Approximate values: calculated results with some random noise added.

We consider Si on Ga's site next to a vacancy of Ga in CuAu-I ordered InGaAs2 (P-4m2, an ordered alloy) (remark: Si_Ga–v_Ga can rearrange into a lower defect; v_Ga can rearrange into a lower defect), for which the approximate HSE06 binding energy E<sub>b</sub> (energy released on pairing) for neutral defects is 0.9 eV.
The approximate HSE06 prediction for the binding energy E<sub>b</sub> (energy released on pairing) for neutral defects of a nearest-neighbor As<sub>N</sub>–Ca<sub>Ga</sub> pair in GaN (remark: As_N–Ca_Ga can rearrange into a lower defect) is 0.26 eV.
The approximate r2SCAN+rVV10 W<sub>ad</sub> (unrelaxed) for the Ru (10-11)–monolayer GaS interface is about 1.70 J/m².
Here the donor ionization energy (+1/0) for a nearest-neighbor Mg<sub>Zr</sub>–Ti<sub>Zr</sub> pair in m-ZrO<sub>2</sub> (remark: the host may rearrange around Mg_Zr–Ti_Zr(+1)) is given by approximate HSE06 as 4.89 eV.
Within the approximate r²SCAN approximation, the upper limit on E<sub>mig</sub> for 3D diffusion for boron diffusing interstitially in AlN (triply positive) takes the value about 2.5 eV.
The approximate r2SCAN (Ansatz, on a learned potential's structure, coarse mesh) functional places the mean segregation energy ΔE<sub>seg</sub> per point defect for a Σ9(114) GB in tungsten with interstitial O at site 1 in a 2-fold supercell at -2.76 eV.
Entry for C on O's site next to interstitial H in beta-Ga2O3 (C2/m): approximate HSE06 binding energy E<sub>b</sub> (energy released on pairing) for E<sub>F</sub> = E<sub>v</sub> + E<sub>g</sub>/2 = about -0.4 eV.
The entry for a nearest-neighbor C<sub>O</sub>–Zr<sub>Hf</sub> pair in monoclinic HfO<sub>2</sub> records the approximate r²SCAN lowest energy found relative to the nearest-neighbour configuration for defects 4.36 Å apart in charge state -2 as 0.12 eV.
The entry for Cu in Pt at 500 K records the approximate r²SCAN grain boundary segregation free energy as 0.26 eV.
